Ni/MgS0.625Se0.125Te0.25 interface, pseudomorphic on InP(110) by ML-HSE06 with spin–orbit coupling (remark: this method failed a lab check) → valence-band edge of Ni above that of MgS0.625Se0.125Te0.25 0.8 eV
monoclinic Al2ScLuO6 (No. 11) by ML-DFT (r2SCAN) → K0 222 GPa
Ag(100)–1L-GeS interface by ML-r²SCAN+rVV10 → rigid work of separation 0.8 J/m2
cubic InPd7(110) surface (No. 225) by ML-DFT (r2SCAN) → workfunction 4.7 eV
NiAs2 on BAs(110) by ML-DFT (r2SCAN) → interfacial energy 1.5 J/m2
non-crystalline B80La5Mg2Zr13 by ML-DFT (r2SCAN) (remark: a learned potential made the glass) → formation energy relative to the pure elements -0.3 eV/atom
CaPtSeO6 (P312) by ML-DFT (r2SCAN) → optical dielectric constant 4.5
tetragonal MoTiBa2O6 (No. 139) by ML-r²SCAN+U → hole effective mass mh* 3 m₀
hexagonal AuAgCuLu3Y3 (No. 174) by ML-DFT (r2SCAN) → shear elastic modulus 25 GPa
NaCa2N (R3m), (11-20) surface by ML-DFT (r2SCAN) → workfunction 2.6 eV
crystalline PtTiC2 on amorphous HfO2 with 2 O/nm² between them by ML-DFT (r2SCAN) (remark: a learned potential made the glass; this method failed a lab check) → gate electrode EWF 4.2 eV
Hf(0001)/Ta-terminated Ta2N(0001) by ML-r²SCAN+rVV10 (remark: this method failed a lab check) → separation work 4.9 J/m2
non-crystalline Al0.46La0.41Si0.13O1.565 by an ML model of a learned potential → mass per unit volume 4.5 g cm⁻³
cubic VMg6S8 (No. 225) by ML-DFT (r2SCAN) → estimated energy band gap 0.2 eV
tetragonal AgCsO (No. 139), strontium on the silver site by ML-r²SCAN+rVV10 with HSE06 band edges (remark: further charges may be stable) → transition level ε(0/1+) measured from the VBM 2.4 eV
I-42m Cu2CdSiTe4(001) on P4mm BaTiO3(110) by ML-r²SCAN+rVV10 (remark: this method failed a lab check) → ideal work of separation (W_sep) 0.6 J/m2